Estimated by a model fitted to DFT

## TcP₃(100)/SrO(100) interface
estimated r2SCAN+rVV10 results
ideal work of separation: 0.56 J m⁻²

## PtIn₂(111)/NbIr₃(100) interface
estimated r2SCAN+rVV10 results
ideal work of separation: 3.17 J m⁻²